Output of a DFT surrogate for real and hypothetical materials

[ML-r²SCAN+rVV10] Sr8SeBr6O4 (space group Cm): gap to the next-higher conduction band = 0.53 eV